Estimates from a network trained on simulations for materials that may not exist

* Pd2ScGe in Pbam, #55: ML-DFT-r2SCAN interband imaginary permittivity ε″ at 0.5 eV 42.8